Estimates for ideal, clean interfaces

[estimated r2SCAN+rVV10] Zr5Si3(10-10) grown on AlInP2(100) [zincblende (110)] (remark: this method failed a lab check: work of separation): ideal work of separation (W_sep) = 2.6 J m-2
[estimated r2SCAN+rVV10] DyCl3(001) grown on NaF(100): ideal work of separation (W_sep) = 0.1 J m-2
[estimated r2SCAN+rVV10] FeNi3(100) grown on Pt2Te3(0001): ideal work of separation (W_sep) = 1.9 J m-2
[estimated r2SCAN+rVV10] ScPt(110) grown on SiC2N4(110) (remark: this method failed a lab check: work of separation): ideal work of separation (W_sep) = 1 J m-2
[estimated r2SCAN+rVV10] hexagonal YSi2(11-20) grown on HfSi(210): ideal work of separation (W_sep) = 1.8 J m-2
[estimated r2SCAN+rVV10] Cd(0001) coating on molybdenum disilicide-type MoSi2(101) (remark: this method has passed no lab check, and failed one on pairs that react): separation work = 1.5 J m-2
[estimated r2SCAN+rVV10] P4/nmm ThOS(001) on F-43m InSb(110): ideal work of separation (W_sep) = 0.3 J m-2
[estimated r2SCAN+rVV10] Fdd2 Au2O3(100) on Fm-3m CaF2(111): ideal work of separation (W_sep) = 0.4 J m-2
[estimated r2SCAN+rVV10] Cu2SnTe3(101) grown on Th3N4(0001) (remark: this method failed a lab check: work of separation): ideal work of separation (W_sep) = 0.9 J m-2
[estimated r2SCAN+rVV10] A15 W(110) grown on PdAs2(110): ideal work of separation (W_sep) = 3.8 J m-2
[estimated r2SCAN+rVV10] CuSe2(010) grown on Si(111) (remark: this method failed a lab check: work of separation): ideal work of separation (W_sep) = 1.8 J m-2
[estimated r2SCAN+rVV10] TmAu(111) grown on ThN(100): ideal work of separation (W_sep) = 2 J m-2
[estimated r2SCAN+rVV10] BaMgF4(010) grown on KErS2(10-14): ideal work of separation (W_sep) = 0.7 J m-2
[estimated r2SCAN+rVV10] Ga(010) coating on rutile-type ZnF2(110) (remark: this method failed a lab check: a work of adhesion's change between two substrates): separation work = 0.6 J m-2
[estimated r2SCAN+rVV10] Pm-3m LaSn3(111) on Fm-3m Na2S(111) (remark: this method failed a lab check: work of separation): ideal work of separation (W_sep) = 0.3 J m-2
[estimated r2SCAN+rVV10] P-31m SrSb2O6(11-20) on Fm-3m PbF2(111): ideal work of separation (W_sep) = 1.2 J m-2
[estimated r2SCAN+rVV10] Pd(100) grown on TiC(100): ideal work of separation (W_sep) = 3 J m-2
[estimated r2SCAN+rVV10] C2/c BiO2(111) on P-3m1 MgBr2(0001): ideal work of separation (W_sep) = 0.3 J m-2
[estimated r2SCAN+rVV10] LaRu2(110) grown on Nd2O2Se(01-11) (remark: this method failed a lab check: work of separation): ideal work of separation (W_sep) = 1.6 J m-2
[estimated r2SCAN+rVV10] I4/mmm TaNi2(001) on C2/m As2Te3(001) (remark: this method failed a lab check: work of separation): ideal work of separation (W_sep) = 2.5 J m-2
[estimated r2SCAN+rVV10] HfRu(110) grown on Nb5B6(010): ideal work of separation (W_sep) = 4.7 J m-2
[estimated r2SCAN+rVV10] ZrMo2(111) grown on Lu(0001): ideal work of separation (W_sep) = 4 J m-2
[estimated r2SCAN+rVV10] Zr5Te4(100) grown on Bi3Se4(0001): ideal work of separation (W_sep) = 0.9 J m-2
[estimated r2SCAN+rVV10] tetragonal MoO2(100) grown on WS2(0001) (remark: this method failed a lab check: work of separation): ideal work of separation (W_sep) = 0.2 J m-2